| Compound | Space group | System | Theory | Remark | Result |
|---|---|---|---|---|---|
| amorphous Mg oxynitride with 15% N | - | - | ML-r²SCAN with HSE06's shift | a learned potential made the glass; this method failed a lab check | predicted Eg (Tauc) 3.05 eV |
| tetragonal PH₁₅C₁₀N₃O₄ | I4̄ | - | an ML model of an optimally tuned hybrid with spin-orbit coupling | - | predicted VBM–CBM gap 5.75 eV |
| tetragonal Sc₂AlGaIrRu₄ | I4/mmm | - | ML-r²SCAN | - | heat of formation -0.65 eV per atom |
| orthorhombic tantalum boride (Ta₆B₅) | Ibam | - | ML-r²SCAN | - | intrinsic resistivity at 300 K 24.8 uOhm cm |
| orthorhombic intermetallic Zr₄Ta₃Ti₄Nb₃ | Pmma | Nb–Ti antisite pair, charge: 0 | ML-r²SCAN | - | ΔE for site exchange of a nearby atom pair -0.18 eV |
| rhombohedral scandium indium selenide (ScInSe₂) | R3̄m | sodium-for-selenium substitution | an ML model of the study of a defect (r²SCAN+rVV10, against HSE06's band edges) | further charges may be stable | energy of formation of the defect with the Fermi energy at the gap centre, in the growth limit that favours it 2.40 eV |
| tetragonal thallium strontium niobium oxide (Tl₂SrNb₂O₇) | I4/mmm | - | ML-r²SCAN | - | me* 0.50 mₑ |
| amorphous (SiO₂)₀.₇₂₆(Sc₂O₃)₀.₂₇₄ | - | - | an ML model of a learned potential | - | volumetric mass density 2.81 g/cc |